Approximate values from a learned model for possibly hypothetical materials (not calculations)

Q: What does ML-r²SCAN give for CuPdPtF [P-1]?
A: The predicted band gap E_g is 0.0 eV.

Q: What does ML-r2SCAN+D4 give for orthorhombic ZrI2Cl2 [No. 71]?
A: The modulus of rigidity is 7 GPa.

Q: What does ML-r²SCAN give for rhombohedral Ga2Ta3Te6 [No. 155]?
A: The predicted band gap E_g is 0.0 eV.

Q: What does ML-r²SCAN give for crystalline Ti3TaC4/amorphous HfSiO4, with 4.5 O/nm² at the interface (remark: a learned potential made the glass)?
A: The work of adhesion W_ad for rigid separation is 2.0 J m-2.

Task: estimate the ML-HSE06+SOC result for AlAs0.4375P0.5625/In0.125Ga0.875As on GaAs(110) (remark: this method failed a lab check).
Answer: valence-band offset (AlAs0.4375P0.5625 minus In0.125Ga0.875As) -0.8 eV

Task: estimate the ML-r2SCAN+rVV10 with HSE06 band edges result for the CrSi2-type TaGe2 (10-11)/cubic HgF2 (111) contact (remark: this method failed a lab check).
Answer: n-type SBH -0.2 eV

Task: estimate the ML-r2SCAN+rVV10 result for a monoclinic C13H20N2O5(010) slab [No. 15].
Answer: surface formation energy 0.1 J m-2

Q: What does ML-r2SCAN+rVV10 with HSE06 band edges give for the Sn (100)–GeO2 (100) (rutile structure) interface?
A: The n-type SBH is -0.3 eV.